Estimated by a model fitted to DFT

Formula  Symmetry  Case  Theory  Result
Ge-I  -  pair made of the vanadium interstitial and a substitutional palladium atom  estimated HSE06  pairing energy for Fermi energy at mid-gap (> 0 is attractive) 1.3 eV
rutile GeO2  P42/mnm  pair made of the iron interstitial and a gallium-on-germanium substitution (Fe_i–Ga_Ge)  ML-HSE06  pairing energy for neutral defects (> 0 is attractive) 3.86 eV
wurtzite AlN  P63mc  pair made of a germanium-on-aluminum substitution and an iron-on-aluminum substitution (Ge_Al–Fe_Al)  ML-estimated HSE06  pairing energy for (Fe_Al-Ge_Al)′′ formed from Fe_Al′ + Ge_Al′ (> 0 is attractive) -0.07 eV
β-Ga2O3  C2/m  pair made of an yttrium-on-gallium substitution and an aluminum-on-gallium substitution (Y_Ga–Al_Ga)  surrogate HSE06  pairing energy for neutral defects (> 0 is attractive) 0.04 eV
monoclinic ZrO2  P21/c  pair made of the beryllium interstitial and a niobium-on-zirconium substitution (Be_i–Nb_Zr)  ML-HSE06  pairing energy for neutral defects (> 0 is attractive) 0.41 eV
monoclinic HfO2  -  pair made of the beryllium interstitial and a tin-on-hafnium substitution (Be_i–Sn_Hf)  ML-estimated HSE06  pairing energy for (Sn_Hf-Be_i)′′ formed from Sn_Hf′′ + Be_i^× (> 0 is attractive) 0.55 eV
wurtzite GaN  -  pair made of a hafnium-on-gallium substitution and a carbon-on-gallium substitution (Hf_Ga–C_Ga)  ML-estimated HSE06  pairing energy for (C_Ga-Hf_Ga)^•• formed from C_Ga^• + Hf_Ga^• (> 0 is attractive) 0.04 eV
β-SiC  -  pair made of a chromium-on-silicon substitution and a chlorine-on-silicon substitution (Cr_Si–Cl_Si)  ML-predicted HSE06  pairing energy for neutral defects (> 0 is attractive) 0.65 eV
CuAu-I ordered InGaAs2  P-4m2  Al on In's site next to Zn on In's site, an ordered alloy  ML-estimated HSE06  pairing energy for neutral defects (> 0 is attractive) -0.04 eV
wurtzite ZnO  P63mc  N on O's site next to Zr on Zn's site  surrogate HSE06  pairing energy for Fermi energy at the valence band edge (> 0 is attractive) -1.34 eV
sapphire (Al2O3)  -  pair made of a niobium-on-aluminum substitution and a sodium-on-aluminum substitution (Nb_Al–Na_Al)  surrogate HSE06  pairing energy for (Na_Al-Nb_Al)′′ formed from Na_Al′′ + Nb_Al^× (> 0 is attractive) 0.22 eV
InGaZnO4  P2/m  pair made of a vacant zinc site and a lanthanum-on-gallium substitution (Va_Zn–La_Ga), an ordered alloy  ML-predicted HSE06  pairing energy for (La_Ga-Va_Zn)′′ formed from La_Ga^× + Va_Zn′′ (> 0 is attractive) 0.51 eV
2H-MoS2  P63/mmc  interstitial F next to interstitial K  ML-estimated HSE06  pairing energy for (F_i-K_i)^× formed from F_i′ + K_i^• (> 0 is attractive) 0.58 eV
diamond cubic Si  Fd-3m  pair made of the chromium interstitial and the cobalt interstitial (Cr_i–Co_i)  ML-HSE06  pairing energy for (Co_i-Cr_i)^× formed from Co_i^× + Cr_i^× (> 0 is attractive) 0.58 eV
HfZrO4  Pc  pair made of the copper interstitial and a tungsten-on-hafnium substitution (Cu_i–W_Hf), an ordered alloy  estimated HSE06  pairing energy for (W_Hf-Cu_i)^•• formed from W_Hf^• + Cu_i^• (> 0 is attractive) 0.28 eV
quartz (SiO2)  P3221  pair made of the chromium interstitial and a phosphorus-on-silicon substitution (Cr_i–P_Si)  ML-HSE06  pairing energy for neutral defects (> 0 is attractive) 1.94 eV